Hf6AuSn (Pm-3) / ML-DFT-r2SCAN / interband ε2 (3 eV): 10.3
Sr2Ni3RuRh2 (Amm2) / ML-DFT-r2SCAN / plasmonic quality −ε1/ε2 at 633 nm: 0.28
WB/InAlAs2(001) Schottky contact / ML-r2SCAN with HSE06 band edges (remark: this method failed a lab check) / hole barrier: 0.77 eV
La3Co3P3Pd13Rh3 (P3m1) / ML-DFT-r2SCAN (remark: probably metallic, and in good metals electrons carry most of the heat) / minimum lattice thermal conductivity: 0.797 W/(m K)
Ag(001) on NbC(110) (rock salt structure) / ML-r2SCAN+rVV10 (remark: this method failed a lab check) / contact angle: 28 degrees
Y2AsO2 (I4/mmm) / ML-DFT-r2SCAN / states at Fermi level: 0.140 per eV per atom
MgPd6In (P4/mmm) / ML-DFT-r2SCAN / mean interband ε2 from 800 to 2500 nm: 31.8
CaCN2 (P63/mmc), (10-11) face, from the bulk band edges / ML-DFT-r2SCAN / electron affinity: 0.79 eV